Machine-learning estimates, not calculations

a film of ScRh3(100) on NiAl(110) was studied in ML-r2SCAN+rVV10, where its work of separation (WoS) equals 4.36 J m⁻².
a film of LaGa2(0001) on SbI3(0001) was studied in ML-r2SCAN+rVV10 (remark: this method failed a lab check: work of separation), where its work of separation (WoS) equals 2.23 J m⁻².
P63/mmc Ta3AlC2(0001) on Pnma LaGaO3(100) was studied in ML-r2SCAN+rVV10 (remark: this method failed a lab check: work of separation), where its work of separation (WoS) equals 2.5 J m⁻².
Within ML-r2SCAN+rVV10, a film of bcc W(111) on TiSi2(021) (Cmcm) is found to have a work of separation (WoS) of 4.69 J m⁻².
Within ML-r2SCAN+rVV10, a film of hexagonal Co(10-10) on SiO2(100) (I-42d) (remark: this method failed a lab check: work of separation) is found to have a work of separation (WoS) of 1.97 J m⁻².
a film of Te(10-10) on Cu2CdSiTe4(103) was studied in ML-r2SCAN+rVV10, where its work of separation (WoS) equals 0.33 J m⁻².
Within ML-r2SCAN+rVV10, a film of MgB2(0001) on NbIr(110) is found to have a work of separation (WoS) of 5.61 J m⁻².
Within ML-r2SCAN+rVV10, R-3c AlF3(01-12) on Pnma GeSe(001) is found to have a work of separation (WoS) of 0.16 J m⁻².
Within ML-r2SCAN+rVV10, a film of WS2(0001) on PtP2(110) is found to have a work of separation (WoS) of 0.3 J m⁻².
a film of TaAs2(10-1) on TbZn(100) was studied in ML-r2SCAN+rVV10, where its work of separation (WoS) equals 3.08 J m⁻².
a film of GaF3(01-12) on cubic C(100) was studied in ML-r2SCAN+rVV10, where its work of separation (WoS) equals 0.65 J m⁻².
Ce(001) on TaN-terminated ε-TaN-type TaN(0001) was studied in ML-r2SCAN+rVV10 (remark: this method has passed no lab check, and failed one on pairs that react), where its interfacial cleavage energy equals 4.04 J m⁻².